- SnMg3Cs2P4 in Ibam, point defect P(Mg), at the chemical potential limit most favorable to the defect: ML-r2SCAN+rVV10 with HSE06 band edges (remark: further charges may be stable) formation energy (EF = Eg/2) 1.79 eV
- SiP2 in Pbam, point defect N(P), at the chemical potential limit most favorable to the defect: ML-r2SCAN+rVV10 with HSE06 band edges (remark: further charges may be stable) formation energy (EF = Eg/2) 1.22 eV
- Li2BeSiSe4 in I-4, Ge on Si's site, in the growth that favours it most: ML-r2SCAN with HSE06 band edges (remark: further charges may be stable) formation energy (EF = Eg/2) 0.10 eV
- Cs4VSe4 in I41/acd, F on Se's site, in the growth that favours it most: ML-r2SCAN with HSE06 band edges (remark: further charges may be stable) formation energy (EF = Eg/2) 0.78 eV
- N in P6_3/mmc, point defect Ru(N), at the chemical potential limit most favorable to the defect: ML-r2SCAN with HSE06 band edges (remark: further charges may be stable) formation energy (EF = Eg/2) 4.17 eV
- Mg2GeO4 in Imma, Mg on Ge's site, in the growth that favours it most: ML-r2SCAN with HSE06 band edges (remark: further charges may be stable) formation energy (EF = Eg/2) 2.29 eV
- BeZn2Se3 in Cc, interstitial Se, in the growth that favours it most: ML-r2SCAN with HSE06 band edges (remark: further charges may be stable) formation energy (EF = Eg/2) 2.84 eV
- Pt2TlS3 in P-3m1, point defect Pb(Tl), at the chemical potential limit most favorable to the defect: ML-r2SCAN+rVV10 with HSE06 band edges (remark: further charges may be stable) formation energy (EF = Eg/2) 0.49 eV